Surrogate-model predictions

{"compound": "o-HfO2", "space_group": "Pca21", "system": "single In atom replacing Hf and a single C atom replacing Hf side by side", "method": "surrogate HSE06", "remark": "shallow levels aren't counted", "0/-1 level, VBM-referenced [eV]": 1.21}
{"compound": "beta-Ga2O3", "space_group": "C2/m", "system": "Be_Ga substitution paired with substitutional Te on the O sublattice", "method": "surrogate HSE06", "remark": "shallow levels aren't counted", "+1/-1 level relative to the VBM [eV]": 2.21}
{"compound": "monoclinic ZrO2", "system": "As on O's site next to Zn on Zr's site", "method": "ML-estimated HSE06", "remark": "shallow levels aren't counted", "ε(-2/-3) referenced to the valence band edge [eV]": 3.14}
{"compound": "alpha-quartz SiO2", "system": "Al_Si-Be_Si pair", "method": "estimated HSE06", "remark": "shallow levels aren't counted", "thermodynamic 0/-1 level above the valence band [eV]": 1.9}
{"compound": "4H-SiC", "space_group": "P63mc", "system": "Sb on Si's site next to vanadium (V, which isn't a vacancy) on Si's site", "method": "estimated HSE06", "remark": "shallow levels aren't counted", "ε(2+/+) − Ev [eV]": 0.63}
{"compound": "rutile GeO2", "system": "Cd on Ge's site next to Y on Ge's site", "method": "ML-HSE06", "remark": "shallow levels aren't counted", "thermodynamic charge transition level (-2/-3) from the valence band [eV]": 1.95}
{"compound": "wurtzite GaN", "system": "N_Ga substitution beside C replacing a N atom", "method": "ML-predicted HSE06", "remark": "shallow levels aren't counted", "thermodynamic +4/+3 level above the valence band [eV]": 0.01}
{"compound": "w-AlN", "system": "Zr substituting for Al with the As_N substitutional defect as its nearest neighbour", "method": "estimated HSE06", "remark": "shallow levels aren't counted", "transition level above valence band (0/-1) [eV]": 4.97}